Rough figures, taken from calculations and perturbed at random.

Entry for a Sr$_{Hf}$-Ta$_{Hf}$ pair in o-HfO$_2$ (Pca2$_1$, orthorhombic) (remark: some electrons of Sr_Hf–Ta_Hf(-6) may be the host's own; Sr_Hf–Ta_Hf(-6) may not be converged; some electrons of Ta_Hf(-4) may be the host's own): approximate DFT-r2SCAN pairing energy (positive means attraction) for Sr$_{Hf}^{2-}$ + Ta$_{Hf}^{4-}$ → (Sr$_{Hf}$–Ta$_{Hf}$)$^{6-}$ = -0.71 eV.
For a C$_{O}$-Si$_{Ga}$ pair in β-Ga$_2$O$_3$, the metastable transition level (3+/4+) below E$_c$ at the approximate DFT-HSE06 level of theory is about 2.4 eV.
The short answer is that the approximate DFT-r2SCAN pairing energy (positive means attraction) for Ca$_{La}^{1-}$ + Si$_{Al}^{1+}$ → (Ca$_{La}$–Si$_{Al}$)$^{0}$ for a Ca$_{La}$-Si$_{Al}$ pair in rhombohedral LaAlO$_3$ is 0.21 eV.
In the case of a P$_{Si}$-Vac$_{Si}$ pair in tetragonal ZrSiO$_4$ (I4$_1$/amd, tetragonal) (remark: P_Si–v_Si can rearrange into a lower defect), the metastable acceptor level (1−/0) below E$_c$ from approximate DFT-HSE06 is about 3.5 eV.
The grain boundary segregation free energy that approximate DFT-r2SCAN assigns to molybdenum containing dissolved chromium at 550 kelvin is about -0.54 eV.
Density functional theory with approximate DFT-r2SCAN puts the metastable double donor level (1+/2+) above E$_v$ for B on Be's site next to a vacancy of O in wurtzite BeO (P63mc) (remark: B_Be–v_O can rearrange into a lower defect) at 2.8 eV.
